A fitted model's guesses for materials that may not exist:

Formula	Space group	System	Functional	r²SCAN adsorption energy of H [eV]
Mo3NiP4	R-3m	(01-12) surface	ML-DFT (r2SCAN)	-0.6